Learned estimates of DFT results for real and hypothetical materials (not first-principles results)

ML-r2SCAN+rVV10 with HSE06 band edges run on monolayer ZrSe3/Ta(111) (remark: this method failed a lab check) finished: electron barrier = 0.16 eV
ML-r2SCAN+rVV10 with HSE06 band edges run on monolayer ZrSe2 on Tl(0001) (remark: this method failed a lab check) finished: electron barrier = 0.21 eV
ML-r2SCAN+rVV10 with HSE06 band edges run on monolayer GaS on Cu(110) (remark: this method failed a lab check) finished: electron barrier = 0.51 eV
ML-r2SCAN+rVV10 with HSE06 band edges run on monolayer WSe2/Y(0001) (remark: this method failed a lab check) finished: electron barrier = 0.73 eV
ML-r2SCAN+rVV10 with HSE06 band edges run on monolayer MoSe2/Rh(100) (remark: this method failed a lab check) finished: electron barrier = 0.90 eV
ML-r2SCAN+rVV10 with HSE06 band edges run on monolayer Sb2Te3/Ti(0001) (remark: this method failed a lab check) finished: electron barrier = -0.16 eV
ML-r2SCAN+rVV10 with HSE06 band edges run on monolayer HfS2/Td-WTe2 (remark: this method failed a lab check) finished: electron barrier = 0.24 eV
ML-r2SCAN+rVV10 with HSE06 band edges run on monolayer MoSSe (S side down)/IrO2(110) (remark: this method failed a lab check) finished: electron barrier = 1.15 eV